These calculated values have been blurred a little, so none is exact

Within approximate DFT-HSE06, a defect pair of the aluminum vacancy and a carbon substitutional on aluminum (V_Al–C_Al) in alpha-Al2O3 (remark: v_Al(+2) can rearrange into a lower defect; the host may rearrange around v_Al(+2); v_Al can rearrange into a lower defect) is found to have a binding energy of the complex (C_Al^• + V_Al^•• -> (C_Al-V_Al)^•••, positive means attraction) of 0.78 eV.
Within approximate DFT-HSE06, a defect pair of a germanium substitutional on silicon and a beryllium substitutional on silicon (Ge_Si–Be_Si) in 4H-SiC is found to have a binding energy of the complex (Be_Si^× + Ge_Si^× -> (Be_Si-Ge_Si)^×, positive means attraction) of 0.14 eV.
A defect pair of a tin substitutional on indium and a tin substitutional on indium (Sn_In–Sn_In) in bixbyite In2O3 (Ia-3) was studied in approximate DFT-HSE06, where its binding energy of the complex (neutral pair from neutral constituents, positive means attraction) equals -0.56 eV.
Within approximate DFT-HSE06, a defect pair of a phosphorus substitutional on nitrogen and a carbon substitutional on gallium (P_N–C_Ga) in GaN (gallium nitride) (remark: C_Ga–P_N(+1) can rearrange into a lower defect; C_Ga–P_N can rearrange into a lower defect) is found to have a binding energy of the complex (neutral pair from neutral constituents, positive means attraction) of 1.32 eV.
Within approximate DFT-HSE06, a defect pair of the oxygen vacancy and a barium substitutional on hafnium (V_O–Ba_Hf) in monoclinic HfO2 is found to have a binding energy of the complex (Ba_Hf′′ + V_O′ -> (Ba_Hf-V_O)′′′, positive means attraction) of 0.46 eV.
A defect pair of an yttrium substitutional on zirconium and a titanium substitutional on zirconium (Y_Zr–Ti_Zr) in monoclinic ZrO2 (P21/c) was studied in approximate DFT-HSE06, where its binding energy of the complex (neutral pair from neutral constituents, positive means attraction) equals -0.25 eV.
Within approximate DFT-HSE06, a defect pair of a substitutional tellurium atom and a substitutional bismuth atom (Te_Si–Bi_Si) in Si is found to have a binding energy of the complex (Bi_Si^× + Te_Si^× -> (Bi_Si-Te_Si)^×, positive means attraction) of 0.25 eV.
Within approximate DFT-HSE06, a defect pair of the gallium vacancy and a tin substitutional on gallium (V_Ga–Sn_Ga) in InGaZnO4 (indium gallium zinc oxide) (P2/m) (ordered arrangement of the alloy atoms) (remark: the host may rearrange around v_Ga(0); v_Ga can rearrange into a lower defect) is found to have a binding energy of the complex (neutral pair from neutral constituents, positive means attraction) of 1.38 eV.
Within approximate DFT-HSE06, a defect pair of a nitrogen substitutional on oxygen and a hafnium substitutional on yttrium (N_O–Hf_Y) in cubic Y2O3 (remark: Hf_Y–N_O(+5) may not be converged) is found to have a binding energy of the complex (Hf_Y^• + N_O^•••• -> (Hf_Y-N_O)^•••••, positive means attraction) of -1.13 eV.
A defect pair of an yttrium substitutional on zirconium and a tungsten substitutional on hafnium (Y_Zr–W_Hf) in HfZrO4 (hafnium zirconium oxide) (Pc) (ordered arrangement of the alloy atoms) was studied in approximate DFT-HSE06, where its binding energy of the complex (W_Hf^× + Y_Zr′ -> (W_Hf-Y_Zr)′, positive means attraction) equals 0.63 eV.
Within approximate DFT-HSE06, a defect pair of interstitial hydrogen and a sodium substitutional on strontium (H_i–Na_Sr) in tetragonal TiSrO3 (remark: sensitive to the host's soft mode; the perfect host can distort, which the reference lacks) is found to have a binding energy of the complex (Na_Sr′ + H_i^• -> (Na_Sr-H_i)^×, positive means attraction) of 0.31 eV.
A defect pair of the nitrogen vacancy and a germanium substitutional on silicon (V_N–Ge_Si) in β-Si3N4 was studied in approximate DFT-HSE06, where its binding energy of the complex (n-type limit, E_F = E_c, positive means attraction) equals 0.17 eV.
A defect pair of a nitrogen substitutional on oxygen and an indium substitutional on gallium (N_O–In_Ga) in monoclinic Ga2O3 was studied in approximate DFT-HSE06, where its binding energy of the complex (In_Ga^× + N_O^× -> (In_Ga-N_O)^×, positive means attraction) equals -0.2 eV.
A defect pair of a magnesium substitutional on titanium and a magnesium substitutional on titanium (Mg_Ti–Mg_Ti) in rutile TiO2 was studied in approximate DFT-HSE06 (remark: sensitive to the host's soft mode; the host may rearrange around Mg_Ti–Mg_Ti(0)), where its binding energy of the complex (Mg_Ti^× + Mg_Ti^× -> (Mg_Ti-Mg_Ti)^×, positive means attraction) equals 0.53 eV.
A defect pair of a substitutional sulfur atom and a substitutional germanium atom (S_C–Ge_C) in cubic diamond (C) was studied in approximate DFT-HSE06, where its binding energy of the complex (neutral pair from neutral constituents, positive means attraction) equals -0.21 eV.
A defect pair of the lanthanum vacancy and a strontium substitutional on lanthanum (V_La–Sr_La) in A-La2O3 was studied in approximate DFT-HSE06 (remark: Sr_La–v_La(+1) can rearrange into a lower defect; the host may rearrange around Sr_La–v_La(+1); a lower state of Sr_La–v_La(+1) may be missing; the host may rearrange around Sr_La(+1); the host may rearrange around v_La(0)), where its binding energy of the complex (Sr_La^• + V_La^× -> (Sr_La-V_La)^•, positive means attraction) equals 1.44 eV.